According to ML-HSE06 + SOC, the AlAsP (P fraction 0.375)/InP heterojunction grown on GaP(001) (remark: this method failed a lab check) has a valence band offset ΔE_v (positive if lower in InP) of -0.45 eV.
At the ML-HSE06 + SOC level, the GaPSb (Sb fraction 0.1875)/In0.125Al0.875P0.875Sb0.125 heterojunction grown on GaAs(001) (remark: this method failed a lab check) shows a valence band offset ΔE_v (positive if lower in In0.125Al0.875P0.875Sb0.125) of 0.55 eV.
According to ML-HSE06 + SOC, the InGaAs (In fraction 0.6875)/AlAs heterojunction grown on GaSb(001) (remark: this method failed a lab check) has a valence band offset ΔE_v (positive if lower in AlAs) of 0.28 eV.
According to ML-HSE06 + SOC, the Al0.375Ga0.625As0.4375P0.5625/InAsSb (Sb fraction 0.25) heterojunction grown on GaAs(001) (remark: this method failed a lab check) has a valence band offset ΔE_v (positive if lower in InAs0.75Sb0.25) of -1.06 eV.
According to ML-HSE06 + SOC, the InGaAs (In fraction 0.625)/Ge heterojunction grown on AlAs0.25Sb0.75(001) (remark: this method failed a lab check) has a valence band offset ΔE_v (positive if lower in Ge) of -0.62 eV.
At the ML-HSE06 + SOC level, the MgSSe (Se fraction 0.5625)/GaPSb (Sb fraction 0.25) heterojunction grown on Al0.4375Ga0.5625As(001) (remark: this method failed a lab check) shows a valence band offset ΔE_v (positive if lower in GaP0.75Sb0.25) of -2.05 eV.
According to ML-HSE06 + SOC, the In0.3125Ga0.6875As0.75Sb0.25/InP heterojunction grown on In0.375Al0.625As(001) (remark: this method failed a lab check) has a valence band offset ΔE_v (positive if lower in InP) of 0.75 eV.
At the ML-HSE06 + SOC level, the In0.5625Al0.0625Ga0.375As/AlP heterojunction grown on InP(001) (remark: this method failed a lab check) shows a valence band offset ΔE_v (positive if lower in AlP) of 0.60 eV.
At the ML-HSE06 + SOC level, the Al0.125Ga0.875As0.5625Sb0.4375/Zn0.1875Cd0.3125Mg0.5S heterojunction grown on AlP(001) (remark: this method failed a lab check) shows a valence band offset ΔE_v (positive if lower in Zn0.1875Cd0.3125Mg0.5S) of 2.52 eV.
At the ML-HSE06 + SOC level, the MgSe/ZnCdSe (Zn fraction 0.0625) heterojunction grown on InP(110) (remark: this method failed a lab check) shows a valence band offset ΔE_v (positive if lower in Zn0.0625Cd0.9375Se) of -0.98 eV.
According to ML-HSE06 + SOC, the GaAsP (P fraction 0.0625)/In0.625Al0.375As0.25P0.75 heterojunction grown on InP(001) (remark: this method failed a lab check) has a valence band offset ΔE_v (positive if lower in In0.625Al0.375As0.25P0.75) of 0.59 eV.
At the ML-HSE06 + SOC level, In0.875Al0.125As0.125P0.875/ZnS0.375Te0.625 on InP(001) (remark: this method failed a lab check) shows a valence band offset ΔE_v (positive if lower in ZnS0.375Te0.625) of -0.17 eV.
At the ML-HSE06 + SOC level, the AlAsSb (Sb fraction 0.1875)/AlAsSb (Sb fraction 0.8125) heterojunction grown on InP(001) (remark: this method failed a lab check) shows a valence band offset ΔE_v (positive if lower in AlAs0.1875Sb0.8125) of -0.53 eV.
According to ML-HSE06 + SOC, the GaSb/In0.8125Al0.0625Ga0.125As0.5P0.5 heterojunction grown on InP(001) (remark: this method failed a lab check) has a valence band offset ΔE_v (positive if lower in In0.8125Al0.0625Ga0.125As0.5P0.5) of 1.05 eV.
According to ML-HSE06 + SOC, InAs0.4375P0.5625/Si0.125Ge0.875 on InP(001) (remark: this method failed a lab check) has a valence band offset ΔE_v (positive if lower in Si0.125Ge0.875) of -0.70 eV.
At the ML-HSE06 + SOC level, the AlGaP (Al fraction 0.9375)/In0.0625Ga0.9375As0.1875P0.8125 heterojunction grown on GaP(110) (remark: this method failed a lab check) shows a valence band offset ΔE_v (positive if lower in In0.0625Ga0.9375As0.1875P0.8125) of -0.77 eV.
At the ML-HSE06 + SOC level, the AlSb/In0.625Ga0.375As0.5625Sb0.4375 heterojunction grown on InAs(001) (remark: this method failed a lab check) shows a valence band offset ΔE_v (positive if lower in In0.625Ga0.375As0.5625Sb0.4375) of -0.15 eV.
At the ML-HSE06 + SOC level, the In0.75Ga0.25As0.8125Sb0.1875/InPSb (Sb fraction 0.5) heterojunction grown on InAs(001) (remark: this method failed a lab check) shows a valence band offset ΔE_v (positive if lower in InP0.5Sb0.5) of -0.10 eV.
At the ML-HSE06 + SOC level, In0.0625Al0.8125Ga0.125As/MgS0.5Se0.5 on InP(001) (remark: this method failed a lab check) shows a valence band offset ΔE_v (positive if lower in MgS0.5Se0.5) of 1.84 eV.
At the ML-HSE06 + SOC level, Si/Si0.40625Ge0.5Sn0.09375 on Sn(110) (remark: this method failed a lab check) shows a valence band offset ΔE_v (positive if lower in Si0.40625Ge0.5Sn0.09375) of -0.29 eV.
At the ML-HSE06 + SOC level, the InGaAs (In fraction 0.375)/In0.1875Al0.25Ga0.5625As heterojunction grown on GaAs0.6P0.4(001) (remark: this method failed a lab check) shows a valence band offset ΔE_v (positive if lower in In0.1875Al0.25Ga0.5625As) of 0.22 eV.
According to ML-HSE06 + SOC, the SiGe (Ge fraction 0.9375)/Si heterojunction grown on Si0.75Ge0.25(001) (remark: this method failed a lab check) has a valence band offset ΔE_v (positive if lower in Si) of 0.86 eV.
At the ML-HSE06 + SOC level, the AlGaAs (Al fraction 0.1875)/SiGe (Ge fraction 0.40625) heterojunction grown on GaAs(001) (remark: this method failed a lab check) shows a valence band offset ΔE_v (positive if lower in Si0.59375Ge0.40625) of -0.25 eV.
According to ML-HSE06 + SOC, the In0.25Ga0.75As0.6875Sb0.3125/GaAs heterojunction grown on GaAs(001) (remark: this method failed a lab check) has a valence band offset ΔE_v (positive if lower in GaAs) of 0.58 eV.
According to ML-HSE06 + SOC, the SiGe (Ge fraction 0.90625)/SiGe (Ge fraction 0.1875) heterojunction grown on GaP(001) (remark: this method failed a lab check) has a valence band offset ΔE_v (positive if lower in Si0.8125Ge0.1875) of 0.78 eV.
At the ML-HSE06 + SOC level, the SiGe (Ge fraction 0.21875)/SiGe (Ge fraction 0.0625) heterojunction grown on Ge(110) (remark: this method failed a lab check) shows a valence band offset ΔE_v (positive if lower in Si0.9375Ge0.0625) of 0.07 eV.
According to ML-HSE06 + SOC, the InP/AlGaSb (Al fraction 0.0625) heterojunction grown on GaAs(110) (remark: this method failed a lab check) has a valence band offset ΔE_v (positive if lower in Al0.0625Ga0.9375Sb) of -1.33 eV.
According to ML-HSE06 + SOC, GaAs/In0.125Al0.875As0.625Sb0.375 on GaAs0.375Sb0.625(001) (remark: this method failed a lab check) has a valence band offset ΔE_v (positive if lower in In0.125Al0.875As0.625Sb0.375) of 0.27 eV.
According to ML-HSE06 + SOC, the ZnTe/Zn0.375Mg0.625Se0.375Te0.625 heterojunction grown on CdSe(001) (remark: this method failed a lab check) has a valence band offset ΔE_v (positive if lower in Zn0.375Mg0.625Se0.375Te0.625) of 0.67 eV.
At the ML-HSE06 + SOC level, the In0.4375Al0.1875Ga0.375P/InAlP (In fraction 0.6875) heterojunction grown on GaAs(001) (remark: this method failed a lab check) shows a valence band offset ΔE_v (positive if lower in In0.6875Al0.3125P) of -0.02 eV.
According to ML-HSE06 + SOC, the GaAsSb (Sb fraction 0.4375)/Hg0.1875Zn0.4375Mg0.375S0.0625Se0.5Te0.4375 heterojunction grown on In0.6875Al0.3125P(001) (remark: this method failed a lab check) has a valence band offset ΔE_v (positive if lower in Hg0.1875Zn0.4375Mg0.375S0.0625Se0.5Te0.4375) of 0.81 eV.
At the ML-HSE06 + SOC level, the InP/AlAsSb (Sb fraction 0.3125) heterojunction grown on GaAs(001) (remark: this method failed a lab check) shows a valence band offset ΔE_v (positive if lower in AlAs0.6875Sb0.3125) of -0.38 eV.